Predictions of a model fitted to DFT for known or invented materials.

C12H16O2(001) slab (P-1, triclinic), from the bulk band edges | ML-HSE06 hybrid DFT | ionization energy 5.7 eV